A fitted model's guesses for known or invented materials (not first-principles results)

Q: What does ML-HSE06 hybrid DFT give for Au1 Ga12 La2 Pd7 in Cm, monoclinic?
A: The estimated band gap is 0.00 eV.

Q: What does ML-GW (G0W0@r2SCAN) give for B2 F1 O4 Sb1 in P32, trigonal?
A: The estimated band gap is 6.91 eV.

Task: estimate the ML-HSE06 hybrid DFT result for PdMn2(NbO4)2F2 in P1.
Answer: estimated band gap 1.92 eV

Q: What does ML-HSE06 hybrid DFT give for Mn1 O6 Sr2 Zr1 in I4/m, tetragonal?
A: The estimated band gap is 3.43 eV.

Task: estimate the ML-HSE06 hybrid DFT result for Sr4ZnGa3 in Pmm2.
Answer: estimated band gap 0.00 eV

Q: What does ML-HSE06+D3 give for F7 Nb1 Sc1 in P21, monoclinic?
A: The estimated band gap is 2.49 eV.

Q: What does ML-DD-RSH-CAM with spin-orbit coupling give for F6 In1 Pt1 in P-1, triclinic?
A: The estimated band gap is 5.77 eV.

Task: estimate the ML-HSE06 with spin-orbit coupling result for Cd3OSe2 in Fdd2.
Answer: estimated band gap 0.91 eV

Q: What does ML-HSE06 hybrid DFT give for Br9 Cu3 Li2 Te3 U1 in P-1, triclinic?
A: The estimated band gap is 1.30 eV.

Task: estimate the ML-HSE06 hybrid DFT result for Be2 F8 Li1 Na3 in C2/c, monoclinic.
Answer: estimated band gap 9.64 eV

Task: estimate the ML-HSE06 hybrid DFT result for C24H30N6O6S4 in P-1.
Answer: estimated band gap 3.66 eV

Q: What does ML-G0W0 with spin-orbit coupling give for Al35 P35 Si2 in P3m1, trigonal?
A: The estimated band gap is 1.51 eV.

Q: What does ML-HSE06 hybrid DFT give for Ca4GeSi3N8 in P-4?
A: The estimated band gap is 4.89 eV.

Task: estimate the ML-HSE06 hybrid DFT result for Pd2AlV2 in P21/m.
Answer: estimated band gap 0.00 eV

Q: What does ML-HSE06 hybrid DFT give for Mg1 Mn1 Se2 in R-3m, rhombohedral?
A: The estimated band gap is 2.41 eV.

Q: What does ML-HSE06 hybrid DFT give for C1 Cl3 Eu2 Li1 N2 in P-1, triclinic?
A: The estimated band gap is 3.13 eV.